Surrogate-model predictions for possibly hypothetical materials (not calculations):

K on P's site in In4(P2O7)3 (C2) was studied in ML-HSE06 (remark: further charges may be stable), where its ε(0/-1) − Ev equals 2.13 eV.
Within ML-r2SCAN+rVV10 with HSE06 band edges, a film of hexagonal NiSb(0001) on zircon-type GdVO4(110) (remark: this method failed a lab check; 4f levels left out) is found to have a φBn of 0.50 eV.
The (010) surface of Ta3AlC (Cmcm) was studied in ML-RPBE, where its RPBE adsorption energy of H equals -0.81 eV.
a Cr(110) coating on SnO2(101) was studied in ML-r2SCAN+rVV10 (remark: this method failed a lab check), where its ideal work of separation (W_sep) equals 3.72 J/m².
Within ML-r2SCAN+rVV10, monoclinic Ba8O2Tc (C2/m) is found to have a modulus of rigidity of 4.89 GPa.
Within ML-r2SCAN, triclinic Cd3Na2NiO9Te2 (P-1) is found to have an εs of 12.9.
Within ML-HSE06 + SOC, the In0.8125Ga0.1875P/Cd0.6875Mg0.3125Se0.8125Te0.1875 heterojunction grown on InP(001) (remark: this method failed a lab check) is found to have a VBO (In0.8125Ga0.1875P relative to Cd0.6875Mg0.3125Se0.8125Te0.1875) of 0.23 eV.
Within ML-r2SCAN, orthorhombic GaHfTh (Fmmm) is found to have an intrinsic resistivity at 300 K of 53 micro-ohm cm.